CuZnF4 (C2/c, No. 15) / ML-r2SCAN+U / spacing of the two lowest conduction bands in the spin channel of the CBM 0.00 eV
BaCu3Hg4F16 (P-1) / ML-r2SCAN+U / spacing of the two lowest conduction bands in the spin channel of the CBM 0.33 eV
C10H6Cl6CrN2 (P-4b2, No. 117) / ML-r2SCAN+rVV10 / spacing of the two lowest conduction bands in the spin channel of the CBM 0.01 eV
Mo2Ag3Ni6As2O20 (P4mm, No. 99) / ML-r2SCAN+U / spacing of the two lowest conduction bands in the spin channel of the CBM 0.08 eV
Os2Si2TeSe (P-1, No. 2) / ML-r2SCAN / spacing of the two lowest conduction bands in the spin channel of the CBM 0.21 eV
VZrO4 (I4_1/a, No. 88) / ML-r2SCAN+U / spacing of the two lowest conduction bands in the spin channel of the CBM 0.11 eV
PuAsO4 (P2_1/c, No. 14) / ML-r2SCAN / spacing of the two lowest conduction bands in the spin channel of the CBM 0.01 eV
NpTlBr6 (R-3, No. 148) / ML-r2SCAN+rVV10 / spacing of the two lowest conduction bands in the spin channel of the CBM 0.05 eV
Tl3GdSiBr3F6 (C2, No. 5) / ML-r2SCAN+rVV10 / spacing of the two lowest conduction bands in the spin channel of the CBM 0.33 eV
PbNpRb4F12 (I4/m, No. 87) / ML-r2SCAN / spacing of the two lowest conduction bands in the spin channel of the CBM 0.04 eV
Mo2K3O6F3 (P6_3/mmc, No. 194) / ML-r2SCAN / spacing of the two lowest conduction bands in the spin channel of the CBM 0.01 eV
Ca3V2Bi4F28 (P-3) / ML-r2SCAN+rVV10 / spacing of the two lowest conduction bands in the spin channel of the CBM 0.02 eV
MnRb2TeO6 (P-31c, No. 163) / ML-r2SCAN+U+rVV10 / spacing of the two lowest conduction bands in the spin channel of the CBM 0.00 eV
PuLaSrO6 (P-31c, No. 163) / ML-r2SCAN / spacing of the two lowest conduction bands in the spin channel of the CBM 0.00 eV
Cu2BiFe3P6O24 (R3, No. 146) / ML-r2SCAN+U / spacing of the two lowest conduction bands in the spin channel of the CBM 0.11 eV
Al2VO4(PO4) (C2) / ML-r2SCAN / spacing of the two lowest conduction bands in the spin channel of the CBM 0.02 eV
NiLa2Na2S6 (C2/m, No. 12) / ML-r2SCAN+rVV10 / spacing of the two lowest conduction bands in the spin channel of the CBM 0.18 eV
PuNaKO3 (P2_1/m, No. 11) / ML-r2SCAN / spacing of the two lowest conduction bands in the spin channel of the CBM 0.03 eV
CuSO3 (Pnma, No. 62) / ML-r2SCAN / spacing of the two lowest conduction bands in the spin channel of the CBM 0.01 eV
MoCeO4Br (Pc, No. 7) / ML-r2SCAN+U / spacing of the two lowest conduction bands in the spin channel of the CBM 0.01 eV
PuCa3O6 (P2_1/c, No. 14) / ML-r2SCAN / spacing of the two lowest conduction bands in the spin channel of the CBM 0.00 eV
NiCaB14 (P-1, No. 2) / ML-r2SCAN / spacing of the two lowest conduction bands in the spin channel of the CBM 0.46 eV
PuZnO6 (C2, No. 5) / ML-r2SCAN+rVV10 / spacing of the two lowest conduction bands in the spin channel of the CBM 0.07 eV
SrMn3ZnF13 (P21/m) / ML-r2SCAN+U / spacing of the two lowest conduction bands in the spin channel of the CBM 0.02 eV
VMnCa2S6 (P2_1/m, No. 11) / ML-r2SCAN+U / spacing of the two lowest conduction bands in the spin channel of the CBM 0.06 eV
AlNiTeO6 (P4_2nm, No. 102) / ML-r2SCAN+U / spacing of the two lowest conduction bands in the spin channel of the CBM 0.01 eV
Bi2Fe3Li3O11 (P-3m1, No. 164) / ML-r2SCAN+U / spacing of the two lowest conduction bands in the spin channel of the CBM 0.87 eV
MoCeIn2O8 (Cmmm, No. 65) / ML-r2SCAN+U / spacing of the two lowest conduction bands in the spin channel of the CBM 0.12 eV
VTiO4 (I4_1md, No. 109) / ML-r2SCAN+U / spacing of the two lowest conduction bands in the spin channel of the CBM 0.01 eV
UCl2F5 (P-1, No. 2) / ML-r2SCAN+rVV10 / spacing of the two lowest conduction bands in the spin channel of the CBM 0.06 eV
V2Mg2BaO8 (R-3, No. 148) / ML-r2SCAN / spacing of the two lowest conduction bands in the spin channel of the CBM 0.02 eV
ZrCoSbO6 (P4_2nm, No. 102) / ML-r2SCAN+U / spacing of the two lowest conduction bands in the spin channel of the CBM 0.01 eV